# Learned estimates of DFT results for known or invented materials

## Sr2YMnO5 in P4/nmm
ML-HSE06 results
predicted E_gap: 2.41 eV

## La6SnSi2Te3 in C2/m
ML-HSE06 results
predicted E_gap: 0.00 eV

## ZnZr4N6 in Pnma
ML-HSE06 results
predicted E_gap: 1.79 eV

## Ca2Zr3O8 in C2/m
ML-DD-r2SCANH with spin-orbit coupling results
predicted E_gap: 6.72 eV

## HfTiF6 in Fm-3m
ML-HSE06 results
predicted E_gap: 2.61 eV

## Zn3BiThO4W in P4mm
ML-HSE06 results
predicted E_gap: 0.00 eV

## AgNiCoF6 in C2/c
ML-HSE06 results
predicted E_gap: 1.67 eV

## C10H13Br2N in Fdd2
ML-HSE06 results
predicted E_gap: 4.32 eV